Machine-learning estimates, not calculations

[ML-predicted r2SCAN+rVV10] LaPd₃(111) [Pm3̄m] deposited on TiGe₂(001) [Fddd]: work of separation = 2.4 J/m²
[ML-predicted r2SCAN+rVV10] LaMg₂(100) [Fd3̄m] deposited on Co₂FeAl(100) [Fm3̄m]: work of separation = 3.14 J/m²
[ML-predicted r2SCAN+rVV10] Ti₃O(0001) [P3̄1c] deposited on NdMg₂(111) [Fd3̄m]: work of separation = 2.78 J/m²
[ML-predicted r2SCAN+rVV10] V₂AlC(0001) [P6₃/mmc] deposited on Mo₃Ga(100) [Pm3̄n]: work of separation = 5.15 J/m²
[ML-predicted r2SCAN+rVV10] Ni₃N(0001) [P6₃22] deposited on CoAl(111) [Pm3̄m]: work of separation = 4.4 J/m²
[ML-predicted r2SCAN+rVV10] Bi₂S₃(100) [Pnma] deposited on Rb₂Se(110) [Fm3̄m]: work of separation = 0.45 J/m²
[ML-predicted r2SCAN+rVV10] CuAl₂(101) [I4/mcm] deposited on Ag(110) [Fm3̄m]: work of separation = 2.04 J/m²
[ML-predicted r2SCAN+rVV10] RuAl(110) on a Zr-ended CaZrO₃(010) (orthorhombic perovskite structure) substrate (remark: this method failed a lab check: a work of adhesion's change between two substrates): work of separation = 1.65 J/m²